Machine-learning estimates, not calculations

formula; space group; system; method; migration barrier [eV]
SiC; P63mc; S migration by the vacancy mechanism, 4H, on C's site, paired with a vacancy of C, charge 0; estimated r²SCAN; 3.62
zinc-blende BAs; -; vacancy-assisted diffusion of substitutional Ge on B sites, q = 0; ML-r²SCAN; 3.72
β-Si3N4; -; interstitial Pd (Pd_i) diffusion, q = +2; ML-predicted r²SCAN; 0.39
zinc-blende GaSb; -; vacancy-assisted diffusion of substitutional Ni on Ga sites, q = 0; ML-estimated HSE06; 1.54
diamond-cubic C; -; vacancy-assisted diffusion of substitutional Se on C sites, q = +1; surrogate r²SCAN; 8.73
zinc-blende ZnTe; -; interstitial Co (Co_i) diffusion, q = 0; ML-predicted HSE06; 0.29
tetragonal ZrO2; -; interstitial As (As_i) diffusion, q = +5; ML-estimated r²SCAN; 2.57
θ-Al2O3; -; interstitial Fe (Fe_i) diffusion, q = +2; estimated HSE06; 0.56